Properties predicted by machine learning for possibly hypothetical materials.

When the interface between Na(110) and VSi<sub>2</sub>(11−21) is calculated with ML-r2SCAN+rVV10 (remark: this method failed a lab check), the work of separation (WoS) is 1.14 J/m².
When the interface between CuPd(110) and HfSi(210) is calculated with ML-r2SCAN+rVV10 (remark: this method failed a lab check), the work of separation (WoS) is 3.65 J/m².
When Os(0001) on SrO-ended SrTiO3(001) (cubic perovskite structure) is calculated with ML-r2SCAN+rVV10 (remark: this method failed a lab check), the work of separation (WoS) is 0.82 J/m².
We ran ML-r2SCAN+rVV10 on the interface between CuPd(110) and CaCO<sub>3</sub>(10−14) (remark: this method failed a lab check) and found that its work of separation (WoS) is 0.72 J/m².